Predictions of a model fitted to DFT for possibly hypothetical materials (not first-principles results).

Task: estimate the ML-r2SCAN result for Pt2Ga4TiZr3 (P2/m).
Answer: N(EF) 0.44 per eV per atom

Task: estimate the ML-r2SCAN result for Pd4IrRhLa2 (Amm2).
Answer: N(EF) 0.59 per eV per atom